* TlAcCr2S8 (space group Pna21): ML-r2SCAN shifted to the HSE06 gap lowest photon energy with direct absorption coefficient α_dir ≥ 10 μm⁻¹ 2.16 eV
* ZrMnIrGa (space group F-43m): ML-r²SCAN abs. cross section per particle volume (small sphere in water, 700–1350 nm) 5.60 μm²/μm³
* BLaLiBi (space group F-43m): ML-r2SCAN+rVV10 phonon free energy Fph(200 K) 16.4 meV atom⁻¹
* Ca2Hf7O16 (space group R-3), at 300 K: ML-r²SCAN κ-weighted median phonon relaxation time 11.7 ps